Properties predicted by machine learning (not calculations):

With ML-r²SCAN+U, we obtain for Ba2MnSnO6 (space group P4/mmm) a Poisson ratio of 0.224.
With ML-DFT (r2SCAN), we obtain for intermetallic Ta₃TiRh₄ (space group P2₁/m, no. 11) a density of 13.5 g/cm³.
Calculations on the rubidium manganese arsenide RbMnAs (space group P4/nmm, no. 129) with ML-r²SCAN+rVV10 yield a highest longitudinal phonon frequency at gamma of 229 cm-1.
Calculations on melt-quenched amorphous TiZrOx (Ti:Zr = 79:21) with ML-r²SCAN+rVV10 (remark: a learned potential made the glass) yield a mean coordination of the cations of 5.90.
Calculations on the yttrium hafnium telluride Y₂HfTe₅ (space group Pnma, no. 62) with ML-DFT (r2SCAN) yield a mean phonon frequency of 109 cm-1.
With ML-DFT (r2SCAN), we obtain for InAl7N8 (space group Cm) a transverse sound speed of 5.45 km/s.
With ML-DFT (r2SCAN), we obtain for Nb2Co2YSb (space group I-42d) a largest shear thickness coupling k2 of 6.8 %.
Calculations on WFe2Mn (space group Fm-3m) with ML-DFT (r2SCAN) yield a wavelength (dip in reflectance) of 498 nm.
With ML-DFT (r2SCAN), we obtain for Sc₅Nb₃B₂Pt₆ (space group P4/m, no. 83) a mean interband ε2 from 800 to 2500 nm of 41.1.
Calculations on Ti4H7ONIF (space group P-1) with ML-r²SCAN+rVV10 shifted to the HSE06 gap yield a refractive index at 589 nm of 2.44.
Calculations on LuOH (space group P2₁/c, no. 14) with ML-DFT (r2SCAN) yield a Debye temperature of the mean phonon frequency of 1082 K.
With ML-r²SCAN+U shifted to the HSE06 gap, we obtain for the silver copper fluoride Ag₃Cu₂F₇ (space group I4/mmm, no. 139) an estimated onset above band gap of 0.281 eV.
With ML-r²SCAN+rVV10, we obtain for the TiO₂(100) (P4₂/mnm)/rhombohedral Ba₃As₂O₈(0001) interface, fit 2 an interface dipole of 0.81 eV.
With ML-DFT (r2SCAN), we obtain for NdTl₂O₄I (space group P4/mmm, no. 123) a zero point energy of 43.3 meV/atom.
With ML-DFT (r2SCAN), we obtain for the indium selenide In₅Se₈ (space group C2/m, no. 12) a cohesive energy of 3.09 eV/atom.
Calculations on intermetallic VW₂Mo (space group Fm-3m, no. 225) with ML-DFT (r2SCAN) yield a plasmonic quality −ε1/ε2 at 633 nm of 0.06.
Calculations on Au3Zn5 (space group Fmmm) with ML-DFT (r2SCAN) yield a resistivity times mean free path of 10.4 ×10⁻¹⁶ Ω m².
With ML-DFT (r2SCAN), we obtain for the barium iron hydride Ba₂FeH₆ (space group P2, no. 3) a zero point energy of 132 meV/atom.
Calculations on Ta₂Se₃Ge (space group P-1, no. 2) with ML-r²SCAN+rVV10 yield a cohesive energy of 5.53 eV/atom.
With ML-r²SCAN and r²SCAN+rVV10, we obtain for the cesium yttrium cadmium selenide CsYCdSe₃ (space group Cmcm, no. 63) an electronic polarisability of 25.6 Å³ per formula unit.
With ML-hybrid DFT (HSE06), we obtain for Cs3Y2I9 (space group P63/mmc) an estimated band gap with spin-orbit coupling of 3.31 eV.
Calculations on the barium neptunium oxide Ba₆Np₂O₁₁ (space group P1, no. 1) with ML-DFT (r2SCAN) yield an electron Frohlich coupling of 10.4.
With ML-r²SCAN+rVV10, we obtain for Si(OH)Br (space group C2/m, no. 12) a net magnetic moment of 0.000 μB/atom.
With ML-DFT (r2SCAN), we obtain for LiMg2Cu3 (space group P63/mmc) an interband ε2 (1 eV) of 33.7.